ML-r²SCAN predicts that Ba3La2Sb4 (P6_3mc, #186) has a hole mass of 0.38 m_0.
ML-r2SCAN+U gives TiNi21SeO29 (P-1, #2) a hole mass of 4.2 m_0.
ML-r2SCAN+rVV10 predicts that RaCdI4 (C2/m, #12) has a hole mass of 1.41 m_0.
ML-r2SCAN+rVV10 predicts that Li2PuBr6 (P-31m, #162) has a hole mass of 2.52 m_0.
ML-r2SCAN+rVV10 predicts that Fr2GeP2 (Pnn2) has a hole mass of 1.20 m_0.
ML-r2SCAN+rVV10 predicts that C16H13NO3 (P-1, #2) has a hole mass of 9.0 m_0.
ML-r2SCAN+rVV10 predicts that K6InAs3 (P21/m) has a hole mass of 2.97 m_0.
ML-r²SCAN predicts that SbNbO5 (Cc) has a hole mass of 3.11 m_0.
ML-r2SCAN+rVV10 gives La3AsCrSe7 (P1) a hole mass of 2.71 m_0.
ML-r2SCAN+U predicts that Co4Al2S6O25 (P2_1/m, #11) has a hole mass of 17.2 m_0.
ML-r²SCAN predicts that Cs10Bi3B12H15 (P2_1/m, #11) has a hole mass of 2.96 m_0.
ML-r²SCAN predicts that BaSr2Ca2F10 (I4/mmm) has a hole mass of 4.9 m_0.